Output of a DFT surrogate for real and hypothetical materials

crystal	symmetry	system	method	remark	result
junction between NaSbO₃ and LaScO₃, pseudomorphic on SrSn₀.₅Ti₀.₅O₃(001)	-	-	an ML model of a dielectric-dependent hybrid + spin-orbit coupling	this method failed a lab check	hole barrier from the first layer into the second -0.73 eV
MoIn	P2/c	-	ML-r²SCAN	without LO-TO splitting	highest zone-center phonon 248 cm-1
junction between Al₀.₆₂₅In₀.₃₇₅P and GaP₀.₂₅As₀.₇₅, pseudomorphic on GaAs(001)	-	-	ML-HSE06 + spin-orbit coupling	this method failed a lab check	hole barrier from the first layer into the second -0.73 eV
junction between NaTaO₃ and NaSbO₃, pseudomorphic on K₀.₅Ag₀.₅TaO₃(001)	-	-	an ML model of a dielectric-dependent hybrid + spin-orbit coupling	this method failed a lab check	hole barrier from the first layer into the second 0.40 eV
Fe2VS3	Pm	-	ML-r²SCAN	-	plasma frequency 0.76 eV
YMnBi	P6₃mc, hexagonal	-	ML-r²SCAN	-	shear modulus 36.7 GPa
Cs₂Ag₂TiO₄	Cmce, orthorhombic	-	ML-HSE06	-	formation energy -1.65 eV/atom
Ca₂OBrF	C2/m, monoclinic	-	ML-HSE06	-	predicted band gap 5.32 eV
Al₃Sc(111)–Ti-terminated Ti₅Si₃(0001) (Mn5Si3 type) interface	-	-	ML-r2SCAN+rVV10	this method failed a lab check	work of separation 2.62 J/m²
Cd₄SeS₃	Aea2, orthorhombic	V_Cd	ML-HSE06	further charges may be stable	transition level above valence band (0/-1) 0.95 eV
AgGa4S7	Cm	-	ML-r2SCAN+rVV10	-	predicted band gap 0.00 eV
(113)-oriented CrNi₆Ag surface	P4/mmm, tetragonal	-	ML-r²SCAN	-	surface energy 1.99 J/m2
W₂O₅	C2/c, monoclinic	-	ML-r²SCAN	-	predicted band gap 0.00 eV
GaSe(0001) [P6₃/mmc]/tetragonal InGaAs₂(100) [zincblende (110)] junction	-	-	ML-r2SCAN+rVV10 with HSE06 band edges	-	valence offset (film less substrate) -0.57 eV
Al3Pt	Pm-3n	(211) surface	ML-r²SCAN	-	work function 4.26 eV
YHf₇P₆N₂	P321, trigonal	-	ML-r²SCAN	-	shear modulus 97 GPa